Rough figures, taken from calculations and perturbed at random

We ran approximate HSE06 on the interstitial O atom in the 0 charge state in ZnTe (zinc-blende) and found that its energy barrier for diffusion (excluding formation) (in all three dimensions) is 1.34 eV.